| Compound | Symmetry | System | Theory | Result |
|---|---|---|---|---|
| Al$_2$GeS$_{14}$Y$_6$ | P3 | T = 300 K | ML-DFT-r2SCAN | heat capacity weighted anharmonic linewidth percent of frequency 2.18 |
| AlY$_6$Zn | I4/mmm | - | ML-DFT-r2SCAN | mean sound speed 2.93 km/s |
| La9Sc9FePd6Ru4 | P4/n | - | ML-DFT-r2SCAN | permittivity at 633 nm (ε1) 0.5 |
| O$_{24}$P$_6$SbV$_5$ | P1 | - | ML-r2SCAN+U | elastic constant (C44) 52.3 GPa |
| HfS$_3$Si | C2/m | - | ML-r2SCAN+rVV10 shifted to the HSE06 gap | efficiency of an ideal solar cell 0.5 μm thick by direct absorption 22.1 % |
| Al$_3$AsRh$_4$ | P4/mmm | - | ML-DFT-r2SCAN | mean interband ε2 from 800 to 2500 nm 26.7 |
| NaO$_4$ScSi | Pnma | - | ML-DFT-r2SCAN | electron mass (along c) 3.1 m_e |
| InSr$_{12}$Zn$_5$ | Immm | - | ML-DFT-r2SCAN | volume 38.4 Å³ per atom |
| AuNi$_4$Y$_5$ | P4/mmm | - | ML-DFT-r2SCAN | formation energy with spin-orbit coupling -0.43 eV/atom |
| F$_6$K$_2$V | Immm | - | ML-r2SCAN+U | estimated least direct gap 1.50 eV |
| InO$_8$P$_2$Y | I$\bar{4}$m2 | - | ML-DFT-r2SCAN | electron mass (along c) 0.50 m_e |
| Zr6In3Rh7Au | P-62m | - | ML-DFT-r2SCAN | least unscreened plasma energy over polarisations 2.19 eV |